# Machine-learning estimates for real and hypothetical materials

[ML-r2SCAN with HSE06 band edges] RuSb/3C-SiC(100) (remark: this method failed a lab check): Schottky barrier to the conduction band = 0.59 eV
[ML-r2SCAN with HSE06 band edges] YIn3 on InGaP2(001) (remark: this method failed a lab check): Schottky barrier to the conduction band = 0.51 eV
[ML-r2SCAN with HSE06 band edges] Hf3Si2/AlN(000-1) (remark: this method failed a lab check): Schottky barrier to the conduction band = 2.38 eV
[ML-r2SCAN with HSE06 band edges] PtIn2/GaN(000-1) (remark: this method failed a lab check): Schottky barrier to the conduction band = 1.98 eV